Surrogate-model predictions

ML-estimated HSE06 predicts that Ga_int, q = -1 in Al2O3 (θ-phase) has a hopping barrier for long-range diffusion of 0.46 eV.
ML-predicted r2SCAN predicts that Ta interstitial carrying total charge +3 in SiC (4H) has a rate-limiting migration barrier of 2.02 eV.